Output of a DFT surrogate for materials that may not exist:

## tetragonal HfZr$_3$Ti$_4$ (P4/mmm)
ML-r²SCAN results
real part of the dielectric constant at a wavelength of 633 nm: -3.5

## Cs2AgBrCl6 (I4/mmm)
ML-r2SCAN+rVV10 and r2SCAN results
dimensionless Fröhlich hole–phonon coupling constant: 1.24

## CaZrTeO6 (P312)
ML-r²SCAN results
sound velocity v$_T$ (shear mode): 3.28 km/s

## Cu2S (P43212), P on S's site, in the growth that favours it most
ML-r2SCAN with HSE06 band edges results
remark: further charges may be stable
ΔE$_f$(q = -1) with the Fermi energy at the VBM: 1.51 eV